Learned estimates of DFT results for materials that may not exist (not first-principles results):

[ML-r²SCAN+rVV10] amorphous Ag59Se12S29 (remark: a learned potential made the glass): mass density = 6.83 g cm⁻³
[ML-r²SCAN with HSE06 band edges] Zn2WO4 (C2/c, monoclinic), P_O center (remark: further charges may be stable): E(0/+) - E_VBM = 0.36 eV